Estimated by a model fitted to DFT

## Dy2O2Te(101) with an YCu5(11-21) overlayer
surrogate r2SCAN+rVV10 results
remark: this method failed a lab check: work of separation
work of interfacial separation: 1.6 J/m²

## Sr2Si(100) with a V3Sb(100) overlayer
surrogate r2SCAN+rVV10 results
remark: this method failed a lab check: work of separation
work of interfacial separation: 1.6 J/m²

## Cu(001) on AlF3(11−20) (rhombohedral trifluoride structure)
surrogate r2SCAN+rVV10 results
remark: this method failed a lab check: a work of adhesion's change between two substrates
work of separation (WoS): 0.3 J/m²

## ThNi2(10-10) with a Ni(110) overlayer
surrogate r2SCAN+rVV10 results
work of interfacial separation: 4.3 J/m²

## LaRu2(100) with a NbPd3(001) overlayer
surrogate r2SCAN+rVV10 results
work of interfacial separation: 4.4 J/m²

## R-3m MgCN2(01-12) on P42/mnm GeO2(101)
surrogate r2SCAN+rVV10 results
work of interfacial separation: 0.9 J/m²

## SiSe2(100) with a Ta2C(01-11) overlayer
surrogate r2SCAN+rVV10 results
remark: this method failed a lab check: work of separation
work of interfacial separation: 1.9 J/m²

## Bi2Se3O10(110) with an AgSbF6(110) overlayer
surrogate r2SCAN+rVV10 results
work of interfacial separation: 0.4 J/m²

## HoTl(111) with a HfN(100) overlayer
surrogate r2SCAN+rVV10 results
work of interfacial separation: 1.8 J/m²

## BaSnO3(100) with a HgCdO2(11-1) overlayer
surrogate r2SCAN+rVV10 results
work of interfacial separation: 1 J/m²

## Im-3m Ta(100) on Pm-3m SmRh(100)
surrogate r2SCAN+rVV10 results
work of interfacial separation: 4.9 J/m²

## MgAg(100) with a Ru(0001) overlayer
surrogate r2SCAN+rVV10 results
work of interfacial separation: 3 J/m²

## Hf3Te2(001) with a Sn(101) overlayer
surrogate r2SCAN+rVV10 results
work of interfacial separation: 0.4 J/m²

## TmMg(110) with a Zr2Ni(110) overlayer
surrogate r2SCAN+rVV10 results
work of interfacial separation: 2.8 J/m²

## SrZnO2(100) with a Be(0001) overlayer
surrogate r2SCAN+rVV10 results
remark: this method failed a lab check: work of separation
work of interfacial separation: 1.8 J/m²

## RuSb2(010) with a ZrS3(001) overlayer
surrogate r2SCAN+rVV10 results
work of interfacial separation: 0.3 J/m²

## WS2(0001) with a Nb3Te(100) overlayer
surrogate r2SCAN+rVV10 results
remark: this method failed a lab check: work of separation
work of interfacial separation: 1.3 J/m²

## AlInN2(010) [wurtzite (10-10)] with a tetragonal MoO2(101) overlayer
surrogate r2SCAN+rVV10 results
remark: this method failed a lab check: work of separation
work of interfacial separation: 1.4 J/m²

## Pm-3m VRh3(100) on P4/nmm ZrS(001)
surrogate r2SCAN+rVV10 results
work of interfacial separation: 2.5 J/m²

## cubic CdS(110) with a SrGa4(112) overlayer
surrogate r2SCAN+rVV10 results
remark: this method failed a lab check: work of separation
work of interfacial separation: 1 J/m²

## GeSe(100) with a Hf3Te2(001) overlayer
surrogate r2SCAN+rVV10 results
remark: this method failed a lab check: work of separation
work of interfacial separation: 0.3 J/m²

## Sb(0001) on VC(110) (rock salt structure)
surrogate r2SCAN+rVV10 results
remark: this method has passed no lab check, and failed one on pairs that react
work of separation (WoS): 1.5 J/m²

## β-Co(100) with a CuAl(10-1) overlayer
surrogate r2SCAN+rVV10 results
work of interfacial separation: 3.6 J/m²

## Be(0001) with a PaN(100) overlayer
surrogate r2SCAN+rVV10 results
work of interfacial separation: 2.2 J/m²

## P42/mnm ZnF2(100) on Fm-3m Mg2Si(111)
surrogate r2SCAN+rVV10 results
work of interfacial separation: 1 J/m²

## P63/mmc Ti2InN(0001) on Pnma BaCO3(001)
surrogate r2SCAN+rVV10 results
remark: this method failed a lab check: work of separation
work of interfacial separation: 0.4 J/m²

## P4/mmm FePd(001) on I-42d CuInS2(101)
surrogate r2SCAN+rVV10 results
remark: this method failed a lab check: work of separation
work of interfacial separation: 2.4 J/m²

## Li(110) on WO3(001) (monoclinic tungsten trioxide structure)
surrogate r2SCAN+rVV10 results
remark: this method failed a lab check: a work of adhesion's change between two substrates
work of separation (WoS): 2.7 J/m²

## GaAs(100) with a Bi2Al4O9(100) overlayer
surrogate r2SCAN+rVV10 results
work of interfacial separation: 1 J/m²